Approximate values from a learned model for known or invented materials (not simulated directly).

ML-r2SCAN predicts that ScAu on AlGaAs2(001) has an interface energy of 0.05 J/m².